TiTa2V2B6 (space group Cmmm) by ML-r²SCAN -> plasma frequency 3.61 eV